Rough figures, taken from calculations and perturbed at random

approximate HSE06 gives the interstitial Ti atom in the +3 charge state in GaN (space group P63mc) (wurtzite, unpaired electrons: 1) an energy barrier for diffusion (excluding formation) (within the (0 0 1) plane) of 2.22 eV.
approximate HSE06 gives the Mg_Ga-H_i pair in zinc-blende GaAs an energy lowering upon pairing, Mg_Ga(-1) + H_i(+1) → Mg_Ga–H_i(0) of 0.69 eV.
approximate HSE06 gives Pd migration by the interstitial mechanism in Ga2O3 (space group C2/m) (β-phase, charge 0) an activation energy for migration (along [0 1 0]) of 0.67 eV.
approximate HSE06 gives the Sn_In-V_In complex in zinc-blende InP (space group F-43m) (remark: Sn_In–v_In can rearrange into a lower defect; v_In can rearrange into a lower defect) a binding energy (positive if they attract) (Sn_In(+1) + v_In(-2) → Sn_In–v_In(-1)) of 0.68 eV.